Surrogate-model predictions

ML-predicted r²SCAN+rVV10 predicts that Sc₂S₃(001) [Fddd] covered by YCo₅(101̄0) [P6/mmm] (remark: this method failed a lab check: work of separation) has a work of separation of 1.96 J/m^2.
ML-predicted r²SCAN+rVV10 gives Sr₂ZnN₂(001) [I4/mmm] covered by Yb(111) [Fm3̄m] (remark: this method failed a lab check: work of separation) a work of separation of 0.97 J/m^2.
ML-predicted r²SCAN+rVV10 predicts that YGe₃(021) [Cmcm] covered by WP₂(111) [Cmc2₁] has a work of separation of 2 J/m^2.
ML-predicted r²SCAN+rVV10 gives ZnTe(111)A [F4̄3m] covered by Ni₂Si(101) [Pnma] (remark: this method failed a lab check: work of separation) a work of separation of 1.28 J/m^2.
ML-predicted r²SCAN+rVV10 predicts that Pb(111) in contact with rock salt-structured NaF(110) (remark: this method failed a lab check: a work of adhesion's change between two substrates) has a work of separation of 0.33 J/m^2.
ML-predicted r²SCAN+rVV10 gives Na(110) in contact with X1 oxyorthosilicate-structured La₂SiO₅(1̄01) (remark: this method failed a lab check: a work of adhesion's change between two substrates) a work of separation of 0.54 J/m^2.
ML-predicted r²SCAN+rVV10 predicts that AuSn₄(001) [Ccce] covered by NbIr(101) [P4/mmm] has a work of separation of 2.72 J/m^2.
ML-predicted r²SCAN+rVV10 gives AgCuS(110) [Cmcm] covered by YPt₃(100) [Pm3̄m] (remark: this method failed a lab check: work of separation) a work of separation of 2.24 J/m^2.
ML-predicted r²SCAN+rVV10 gives P4/nmm HfSiS(001) on P63/mmc V2AlC(0001) a work of separation of 2.81 J/m^2.
ML-predicted r²SCAN+rVV10 predicts that CuZn(110) in contact with Ti-terminated 312 MAX-structured Ti₃SiC₂(0001) (remark: this method has passed no lab check, and failed one on pairs that react) has a work of separation of 3.87 J/m^2.
ML-predicted r²SCAN+rVV10 predicts that SrMg₂Bi₂(101̄1) [P3̄m1] covered by NbIr(101) [P4/mmm] (remark: this method failed a lab check: work of separation) has a work of separation of 1.68 J/m^2.
ML-predicted r²SCAN+rVV10 gives Pnnm CrB4(001) on Fm-3m Pb(111) a work of separation of 2.02 J/m^2.